## Ag₂SrSe₂ in #139
an ML model of an optimally tuned hybrid with spin-orbit coupling results
estimated energy gap: 1.49 eV

## Bi₂Ni₃Nb₃YO₁₅ in #1
ML-HSE06 results
estimated energy gap: 3.89 eV

## Zr₃SiN in #63
ML-HSE06 results
estimated energy gap: 0.00 eV

## ThBi₂O₄I₂ in #139
ML-HSE06 results
estimated energy gap: 2.32 eV